Formula, Space group, Case, Method, Remark, Result
trigonal CoZnBa₂O₄(101̄0) surface, P3₁21, -, ML-r2SCAN+U, -, surface energy σ 0.83 J m-2
"amorphous cobalt-zirconium-nitrogen (52 at.% Co, 36 at.% Zr and 12 at.% N)", -, -, ML-r²SCAN, a learned potential made the glass, E_form -0.35 eV per atom
Nb3Mo3NiSi, R3, (01-12) surface, ML-r²SCAN, -, surface energy σ 2.71 J m-2
monoclinic ZnCd₅O₆, C2/m, -, ML-r2SCAN+U, -, compression modulus 152 GPa
TaIr₃/Ga₂AsP(110) interface, -, -, ML-r²SCAN, -, interfacial energy per unit area (γ_int) 1.14 J m-2
trigonal Sn₂SrBaTe₂O₁₂, P312, temperature: 300, ML-r²SCAN, -, mean κ_lat at 300 K with no phonon–isotope scattering (r2SCAN phonon BTE) 5.2 W/mK
"junction between Al₀.₈₁₂₅In₀.₁₈₇₅P and Ga₀.₁₂₅Al₀.₈₇₅As, strained to Al₀.₅₆₂₅Ga₀.₄₃₇₅P (001)", -, -, ML-HSE06+SOC, this method failed a lab check, valence band offset Ev(first layer) − Ev(second layer) -0.58 eV
Sn3SeS2, Imma, -, ML-r2SCAN+rVV10, -, predicted band gap 0.00 eV
tetragonal Y₂S₃(112) surface, P4̄m2, -, ML-r2SCAN+rVV10, -, surface energy σ 0.86 J m-2
amorphous Si₂₅.₅K₁₅.₆O₅₈.₈, -, -, ML-r²SCAN, a learned potential made the glass, zero-frequency dielectric constant 5.82
orthorhombic In₅Sc₃Mg₆S₁₈, Pna2₁, In antisite on the S site, ML-r2SCAN+rVV10 with HSE06 band edges, further charges may be stable, ε(1+/0) − Ev 2.45 eV
amorphous W₁₂Si₁₀.₃Ge₇O₇₀.₇, -, -, ML-r2SCAN with HSE06's shift, a learned potential made the glass; this method failed a lab check, predicted Tauc gap 4.43 eV